About these data: all values are estimated by a machine-learned model of the named method and are neither calculated nor measured. Some random noise has been added.

For the pairing energy (positive means attraction) for neutral defects of a nitrogen–calcium defect pair (N_O–Ca_Ti) in tetragonal SrTiO3, ML-predicted HSE06 yields 0.24 eV.
Using ML-predicted r2SCAN+rVV10, we find that the interfacial work of separation (both surfaces relaxed, impurity retained by the one that binds it more strongly) for a layer of In(101) on a substrate of rock salt-type SrO(001) with Ti at a coverage of 1.08 ML sandwiched between them (remark: this method failed a lab check: a work of adhesion's change between two substrates) is 1.78 J m-2.
Next is Na(110) on TaN(001) (rock salt type) with 4.3 atoms/nm² of B between them (remark: not checked against measurements), where ML-predicted r2SCAN puts the relaxed interfacial work of separation at about 1.07 J m-2.
Our ML-predicted r2SCAN+rVV10 estimate of the interfacial work of separation (both surfaces relaxed, impurity retained by the one that binds it more strongly) for an interface holding O at a coverage of 0.67 ML between Pt(111) and Ti-ended 211 MAX-type Ti2AlC(0001) (remark: this method has passed no lab check, and failed one on pairs that react) is about 0.8 J m-2.
ML-predicted r2SCAN | an interstitial Cl atom at the Si(001) face beneath a layer of HfH2 (remark: an idealized interface) | segregation energy (dopant energy at the best interface site minus that inside the semiconductor) | about -2.55 eV
This section concerns a cluster of two S substituted next to a vacancy in Si after capturing one Ru atom in an interstitial position (remark: all defects neutral), whose incremental interstitial binding energy in ML-predicted HSE06 is about 2.01 eV.
Method: ML-predicted r2SCAN; property: interfacial segregation energy; structure: Bi at a site normally held by Si in the interfacial region of LaPd3/Si(001) (remark: an idealized interface); value: -1.4 eV.
At the ML-predicted r2SCAN+rVV10 level, the interfacial work of separation (both surfaces relaxed, impurity retained by the one that binds it more strongly) for the Au(001)/Al-ended 211 MAX-type Nb2AlC(0001) junction incorporating B at 3.0 atoms per nm² (remark: this method has passed no lab check, and failed one on pairs that react) is 3.3 J m-2.
The ML-predicted HSE06 value of the total binding energy (neutral cluster relative to all its separate neutral parts, positive if bound) for a vacant site bordered by two Mg and one S in substitutional positions in diamond-cubic germanium is about 4.6 eV.
If ML-predicted HSE06 is used for the complex formed when the vanadium interstitial joins a vacancy decorated with one Sn on adjacent substitutional sites in diamond cubic silicon (Fd-3m), the resulting interstitial binding energy (relative to the existing neutral cluster and a distant neutral interstitial, positive if bound) is 2.21 eV.
